Estimated by a model fitted to DFT

ML-estimated r2SCAN+rVV10 run on I4/mmm WSi2(001) on Pm-3m ThTe(110) finished: work per unit area to separate the interface into two free surfaces = 2.6 J/m²
ML-estimated r2SCAN+rVV10 run on Ti₂O (011̄1) deposited on BiAlO₃ (112̄0) (remark: this method failed a lab check: work of separation) finished: work per unit area to separate the interface into two free surfaces = 3.61 J/m²
ML-estimated r2SCAN+rVV10 run on Zn (0001)/CaF₂ (111) (fluorite structure) interface (remark: this method failed a lab check: a work of adhesion's change between two substrates) finished: reversible work per unit area to separate the interface into two free surfaces = 0.38 J/m²
ML-estimated r2SCAN+rVV10 run on CaMg₂As₂ (0001) deposited on As₂S₃ (010) finished: work per unit area to separate the interface into two free surfaces = 0.46 J/m²
ML-estimated r2SCAN+rVV10 run on Y₂C (0001) deposited on Tc (101̄0) finished: work per unit area to separate the interface into two free surfaces = 3.36 J/m²
ML-estimated r2SCAN+rVV10 run on P4/mmm PdHg(111) on Imm2 SrSi6N8(100) (remark: this method failed a lab check: work of separation) finished: work per unit area to separate the interface into two free surfaces = 1.59 J/m²
ML-estimated r2SCAN+rVV10 run on WSe₂ (0001) deposited on hexagonal CdSe (0001)B finished: work per unit area to separate the interface into two free surfaces = 0.31 J/m²
ML-estimated r2SCAN+rVV10 run on LaSn₃ (110) deposited on Hf (0001) finished: work per unit area to separate the interface into two free surfaces = 2.7 J/m²
ML-estimated r2SCAN+rVV10 run on Pa (110) deposited on PtGe₂ (110) finished: work per unit area to separate the interface into two free surfaces = 3.05 J/m²
ML-estimated r2SCAN+rVV10 run on FePt (001) deposited on SrNbO₃ (101) finished: work per unit area to separate the interface into two free surfaces = 2.99 J/m²
ML-estimated r2SCAN+rVV10 run on NiAs (101̄0) deposited on cubic BN (110) (remark: this method failed a lab check: work of separation) finished: work per unit area to separate the interface into two free surfaces = 0.69 J/m²
ML-estimated r2SCAN+rVV10 run on MoB (001) deposited on Nb₂AlC (0001) finished: work per unit area to separate the interface into two free surfaces = 5.68 J/m²